# ML-estimated mean atomic volume of Na<sub>2</sub>FeH<sub>2</sub>Cl<sub>5</sub>O: 19.20 Å³
# ML-estimated lattice thermal conductivity of La<sub>0.712</sub>Ce<sub>0.178</sub>Fe<sub>4</sub>Sb<sub>12.02</sub>: 1.08 W/m·K
# ML-estimated direct energy gap of KGa<sub>5</sub>Se<sub>8</sub>: 2.32 electron volts
# ML-estimated formation enthalpy per atom of Al<sub>14</sub>Si<sub>19</sub>: -0.11 eV/atom
# ML-estimated band gap energy of Nb<sub>0.9</sub>V<sub>0.1</sub>Cs<sub>3</sub>Te<sub>4</sub>: 1.5 eV
# ML-estimated band gap energy of Ni(LaSe<sub>2</sub>)<sub>2</sub>: 0.8 eV
# ML-estimated band gap energy of Ce<sub>15</sub>Br<sub>8</sub>N<sub>25</sub>: 2.6 eV
# ML-estimated thermal conductivity of CdAg<sub>2</sub>GeSe<sub>4</sub>: 0.55 W/(m K)
# ML-estimated band gap energy of Rb0.8Tl0.2ScTe2: 0.9 eV
# ML-estimated mean atomic volume of Ti<sub>3</sub>C<sub>10</sub>S<sub>2</sub>O<sub>12</sub>: 17.30 Å³
# ML-estimated band gap energy of FePb<sub>2</sub>O<sub>5</sub>: 1.0 eV
# ML-estimated bulk modulus B of ScAg<sub>3</sub>F<sub>6</sub>: 58 GPa
# ML-estimated formation enthalpy per atom of gallane: 0.20 eV/atom
# ML-estimated thermal conductivity of Rb4GeS4: 0.328 W/(m K)
# ML-estimated refractive index of Na<sub>2</sub>Ca<sub>2</sub>W<sub>3</sub>O<sub>12</sub>: 1.78
# ML-estimated Debye temperature of HfV<sub>10</sub>: 280 K